Machine-learning estimates, not calculations

* orthorhombic NiSi(111) on a cubic LuPd(100) substrate: ML-predicted r²SCAN+rVV10 W_sep 3.61 J/m^2
* I4/m Nb21S8(100) on P63/mmc Tl(10-10): ML-predicted r²SCAN+rVV10 W_sep 1.69 J/m^2
* rhombohedral Ni3S2(01-12) on a cubic CsPbBr3(100) substrate: ML-predicted r²SCAN+rVV10 (remark: this method failed a lab check: work of separation) W_sep 0.79 J/m^2
* cubic MgAu(110) on a hexagonal Sr(10-10) substrate: ML-predicted r²SCAN+rVV10 W_sep 1.44 J/m^2